Estimates for ideal, clean interfaces

| compound | functional | remark | work of separation [J/m²] |
|---|---|---|---|
| I4/mmm In(110) on I4/m Ta4N5(001) | ML-predicted r2SCAN+rVV10 | - | 1.3 |
| cubic Co(111)/cubic InTe(100) interface | ML-predicted r2SCAN+rVV10 | - | 1.8 |
| cubic PdCu3(100)/hexagonal YCu5(0001) interface | ML-predicted r2SCAN+rVV10 | - | 3.7 |
| Pm-3m Ti3AlN(100) on Pnma Li3PO4(101) | ML-predicted r2SCAN+rVV10 | this method failed a lab check: work of separation | 0.9 |
| P4/mbm V3B2(110) on R-3m NaLuS2(10-14) | ML-predicted r2SCAN+rVV10 | this method failed a lab check: work of separation | 1.7 |
| P-62m Pt2Ge(10-11) on Pm-3n V3Ge(110) | ML-predicted r2SCAN+rVV10 | - | 5.3 |
| W(100) (Im-3m)/hexagonal SrPd5(0001) interface | ML-predicted r2SCAN+rVV10 | - | 4.9 |
| tetragonal Hf5Te4(110)/hexagonal CdS(10-10) interface | ML-predicted r2SCAN+rVV10 | this method failed a lab check: work of separation | 0.7 |